Properties predicted by machine learning (not simulated directly).

When a vacant arsenic site in CdGeAs2 (I-42d, #122) is calculated with ML-HSE06 hybrid DFT (remark: further charges may be stable), the (1+/0) CTL above the VBM is 0.2 eV.
We ran ML-r2SCAN with HSE06 band edges on an aluminum-on-zinc substitution in ZnGeO3 (R-3, #148) (remark: further charges may be stable) and found that its (1+/0) CTL above the VBM is 4.5 eV.
When a sulfur-on-nitrogen substitution in orthorhombic Ta3N5 is calculated with ML-DD-RSH-CAM (remark: further charges may be stable), the (1+/0) CTL above the VBM is 2.4 eV.
We ran ML-DD-RSH-CAM on the vanadium self-interstitial in Zn5V6Nb4O30 (P6/mmm, #191) (remark: further charges may be stable) and found that its (1+/0) CTL above the VBM is 4.1 eV.
When a zirconium-on-lanthanum substitution in perovskite LuLaO3 is calculated with ML-HSE06 hybrid DFT (remark: further charges may be stable), the (1+/0) CTL above the VBM is 4.9 eV.
We ran ML-DD-RSH-CAM on the niobium self-interstitial in NbAlO4 (Immm, #71) (remark: further charges may be stable) and found that its (1+/0) CTL above the VBM is 4.7 eV.
When a nitrogen-on-oxygen substitution in Bi14O36Se5 (C2, #5) is calculated with ML-r2SCAN with HSE06 band edges (remark: further charges may be stable), the (1+/0) CTL above the VBM is 0.9 eV.
When a chlorine-on-sulfur substitution in ZnY2S4 (Fd-3m, #227) is calculated with ML-r2SCAN+rVV10 with HSE06 band edges (remark: further charges may be stable), the (1+/0) CTL above the VBM is 1.7 eV.
When Ag on Zn's site in BaZnAsF (P4/nmm) is calculated with ML-r2SCAN with HSE06 band edges (remark: further charges may be stable), the (1+/0) CTL above the VBM is 0.0 eV.
We ran ML-r2SCAN with HSE06 band edges on an erbium-on-iron substitution in Fe2O3 (Pbcn, #60) (remark: further charges may be stable; 4f levels left out) and found that its (1+/0) CTL above the VBM is 0.5 eV.
We ran ML-r2SCAN with HSE06 band edges on a chromium-on-calcium substitution in CaRa4O5 (I4/m, #87) (remark: further charges may be stable) and found that its (1+/0) CTL above the VBM is 2.6 eV.
We ran ML-r2SCAN with HSE06 band edges on a sulfur-on-phosphorus substitution in GaMg4KP4 (P-1, #2) (remark: further charges may be stable) and found that its (1+/0) CTL above the VBM is 2.0 eV.
We ran ML-DD-RSH-CAM on a bromine-on-selenium substitution in GaSe (P63/mmc, #194) (remark: further charges may be stable) and found that its (1+/0) CTL above the VBM is 1.6 eV.
We ran ML-DD-RSH-CAM on a phosphorus-on-boron antisite in B8As7P (F-43m, #216) (remark: further charges may be stable) and found that its (1+/0) CTL above the VBM is 1.3 eV.
We ran ML-HSE06 hybrid DFT on an aluminum-on-tin substitution in Sn2Zn2SbP3 (P2221, #17) (remark: further charges may be stable) and found that its (1+/0) CTL above the VBM is 0.0 eV.
When a fluorine-on-sulfur substitution in BeAg2GeS4 (I-4, #82) is calculated with ML-HSE06 hybrid DFT (remark: further charges may be stable), the (1+/0) CTL above the VBM is 1.2 eV.